Provenance: each value below was estimated by a machine-learned model emulating the named method, and none was calculated or measured. Some random noise has been added.

The ML-predicted DFT-HSE06 total association energy (energy released when the vacancy and all dopants come together, all species neutral) for a cluster of three In and one Si substituted next to a vacancy in diamond-cubic Ge is 3.2 eV.
In ML-predicted DFT-HSE06, the binding energy Eb (neutral defects, positive = bound) associated with a complex of a Cl substitutional and an Y substitutional in silicon-I is 3.4 eV.
The predicted binding energy Eb (> 0 is attractive) for neutral pair from neutral constituents for the P_Si–Hf_Ge pair in zinc-blende Si0.5Ge0.5 (an ordered alloy), using ML-predicted DFT-HSE06, is 1.7 eV.
If you need the interstitial trapping energy for H at an interstitial site held at a vacancy whose nearest neighbours include four Ge in Si (remark: all defects neutral), ML-predicted DFT-HSE06 gives 2.42 eV.
Method: ML-predicted DFT-HSE06; property: total binding energy (neutral cluster relative to all its separate neutral parts, positive if bound); structure: a dopant-vacancy complex of composition InTe3V in diamond-cubic Ge; value: about 7.49 eV.
Modelling a complex of a substitutional Se impurity at the Si site and Zr at an interstitial site (Se_Si–Zr_i) in zinc-blende GeSi (an ordered alloy) with ML-predicted DFT-HSE06, one finds that the pair binding energy (neutral pair from neutral constituents, isolated defects minus complex) is 1.3 eV.
For the E_bind (positive = bound) for neutral defects for the complex formed by the vanadium interstitial and a substitutional Cr impurity in Si, the ML-predicted DFT-HSE06 value is 2.6 eV.
The ML-predicted DFT-HSE06 result for the binding energy Eb (> 0 is attractive) for neutral defects of a vacancy–zinc defect pair (Vac_Ge–Znᵢ) in zinc-blende SiGe (F4̄3m, #216, modeled as an ordered alloy) is about 3.8 eV.
What does ML-predicted DFT-HSE06 give for the sequential binding energy (energy with which the preformed neutral cluster holds one further neutral interstitial) of Co at an interstitial site trapped by a complex of one vacancy and one Al on adjoining lattice sites in diamond-cubic Ge (Fd-3m)? 3.03 eV.
Method: ML-predicted DFT-HSE06; property: association energy (isolated defects minus complex) for neutral defects; structure: the Ga-Pd pair (Ga_Ge–Pd_Ge) in Ge; value: about 0.4 eV.
We report the ML-predicted DFT-HSE06 pairing energy (neutral pair from neutral constituents, isolated defects minus complex) for the Fe–Au complex (Feᵢ–Au_Ge) in diamond-cubic Ge (#227) as 1.1 eV.
According to ML-predicted DFT-HSE06, the interstitial-to-cluster binding energy for the complex formed when one Na atom in an interstitial position joins a vacant site bordered by three C in substitutional positions in Si (elemental silicon) (remark: all defects neutral) equals about 4.3 eV.
The E_bind (energy released on pairing) for neutral pair from neutral constituents obtained with ML-predicted DFT-HSE06 for Ti on Ge's site next to interstitial Mn in diamond-cubic Ge (Fd-3m) is 2.9 eV.
ML-predicted DFT-HSE06 | the Be_Si-Re_Si associate in zinc-blende Si0.5Ge0.5 (ordered alloy) | association energy (neutral pair from neutral constituents, > 0 is attractive) | 0.06 eV
The ML-predicted DFT-HSE06 number for the incremental binding energy (separate cluster and interstitial minus the combined complex, all neutral) of a vacant site bordered by one Te in substitutional positions in diamond-cubic Ge (Fd-3m, No. 227) after capturing a single Mo interstitial is about 2.1 eV.
